Predictions of a model fitted to DFT for known or invented materials (not first-principles results).

Task: estimate the ML-DFT (r2SCAN) result for TiIr2Pd in Ama2.
Answer: heat of formation -0.65 eV atom⁻¹

Task: estimate the ML-r2SCAN+rVV10 result for Cs3ThTe5PdAu in P-1, #2.
Answer: estimated band gap Eg 0.72 eV

Task: estimate the ML-r2SCAN with HSE06 band edges result for a vanadium-on-Pr substitution in Pr5Si2O8(SeO3)3F in P-1, #2 (in the growth that favours it most) (remark: further charges may be stable).
Answer: ΔHf (EF = E_VBM + Eg/2) 2.18 eV

Task: estimate the ML-r2SCAN+rVV10 result for K2HfTe3 in P21/c, #14.
Answer: estimated band gap Eg 0.55 eV

Q: What does ML-r2SCAN on a learned potential's paths give for C vacancy migration in Ta3CrAl2C2 in P3m1, #156 (path: the easiest)?
A: The diffusion barrier is 3.25 eV.

Task: estimate the ML-DFT (r2SCAN) result for SrCr3Te in Pmmn, #59.
Answer: estimated band gap Eg 0.00 eV

Q: What does ML-DFT (r2SCAN) give for an ordered GaAs0.75P0.25(001) slab in I-42m, #121?
A: The ΔE_H* (r2SCAN) is 0.30 eV.

Q: What does ML-HSE06+SOC give for In0.9375Ga0.0625Sb/Al0.3125Ga0.6875As0.9375Sb0.0625 on In0.5625Ga0.4375As(001) (remark: this method failed a lab check)?
A: The valence band offset ΔEv (positive if lower in Al0.3125Ga0.6875As0.9375Sb0.0625) is 1.06 eV.

Q: What does ML-r2SCAN with HSE06's shift give for melt-quenched amorphous aluminum zirconium magnesium hafnium oxide (Zr/(Al+Zr+Mg+Hf) = 0.37, Mg/(Al+Zr+Mg+Hf) = 0.2, Hf/(Al+Zr+Mg+Hf) = 0.02) (remark: a learned potential made the glass; this method failed a lab check)?
A: The estimated Tauc band gap is 5.46 eV.

Q: What does ML-DFT (r2SCAN) give for melt-quenched amorphous SiBBaON (26.3 at.% Si, 8.7 at.% B, 2.6 at.% Ba, 50.5 at.% O and 11.9 at.% N) (remark: a learned potential made the glass)?
A: The εs is 5.28.

Task: estimate the ML-hybrid DFT (HSE06) result for Sr2CuZnO2Se2 in P3m1.
Answer: estimated band gap Eg 0.00 eV

Q: What does ML-r2SCAN with HSE06's shift give for amorphous Si–La–O (27.3 at.% Si, 7.3 at.% La and 65.5 at.% O) (remark: a learned potential made the glass; this method failed a lab check)?
A: The estimated Tauc band gap is 6.58 eV.

Task: estimate the ML-DFT (r2SCAN) result for Co2ZrSi Heusler alloy.
Answer: B0 192 GPa

Task: estimate the ML-DFT (r2SCAN) result for BaGa2GeTe5 in Pm.
Answer: electronic part of the relative permittivity (εel) 9.3

Task: estimate the ML-DFT (r2SCAN) result for Cu on Ga2AsSb(110).
Answer: interfacial energy per unit area (γ_int) 0.90 J m⁻²

Task: estimate the ML-DFT (r2SCAN) result for a NbCu gate on amorphous Al2O3 (remark: a learned potential made the glass).
Answer: unrelaxed work of adhesion 1.49 J m⁻²